ML estimates for real and hypothetical materials

Calculations on amorphous Fe-Mo-P-Sc (34 at.% Mo, 21 at.% P and 7 at.% Sc, balance Fe) with ML-r2SCAN meta-GGA (remark: a learned potential made the glass; the modulus is about 15% above a fully relaxed glass's) yield an E-modulus of 152 GPa.

Calculations on amorphous Si60Ge40 oxide with ML-r²SCAN+rVV10 (remark: a learned potential made the glass) yield an E-modulus of 58 GPa.

Calculations on amorphous Al46Hf39La15 oxide with ML-r²SCAN+rVV10 (remark: a learned potential made the glass) yield an E-modulus of 131 GPa.

With ML-r2SCAN meta-GGA, we obtain for amorphous Zr-Fe-Al (32 at.% Fe and 6 at.% Al, balance Zr) (remark: a learned potential made the glass; the modulus is about 15% above a fully relaxed glass's) an E-modulus of 76 GPa.

With ML-r²SCAN+rVV10, we obtain for amorphous boron lanthanum titanium silicon oxide (B0.7La0.21Ti0.05Si0.04O1.545) (remark: a learned potential made the glass) an E-modulus of 58 GPa.

With ML-r2SCAN meta-GGA, we obtain for amorphous Co-Na (27 at.% Na, balance Co) (remark: a learned potential made the glass; the modulus is about 15% above a fully relaxed glass's) an E-modulus of 59 GPa.

Calculations on amorphous La85Al9Si6 oxynitride with 37% N with ML-r²SCAN+rVV10 (remark: a learned potential made the glass) yield an E-modulus of 76 GPa.

Calculations on amorphous Zn-Hf-P (35 at.% Hf and 14 at.% P, balance Zn) with ML-r2SCAN meta-GGA (remark: a learned potential made the glass; the modulus is about 15% above a fully relaxed glass's) yield an E-modulus of 111 GPa.